Values estimated by a neural network for real and hypothetical materials:

Within ML-r²SCAN, Nb5In2 (#12) is found to have a predicted VBM–CBM gap of 0.00 eV.
CaLaC4 (#123) was studied in ML-r²SCAN, where its predicted VBM–CBM gap equals 0.00 eV.
YIn4Ir (#216) was studied in ML-r²SCAN, where its predicted VBM–CBM gap equals 0.00 eV.
Within ML-r²SCAN, YSc5Al3 (#193) is found to have a predicted VBM–CBM gap of 0.00 eV.